Estimates for ideal, clean interfaces

[estimated r2SCAN+rVV10] orthorhombic Ga (100)/orthorhombic NbB (111) stack: W_sep = 2.9 J m-2
[estimated r2SCAN+rVV10] tetragonal Zr2Ni (110)/tetragonal HfO2 (100) stack (remark: this method failed a lab check: work of separation): W_sep = 2.28 J m-2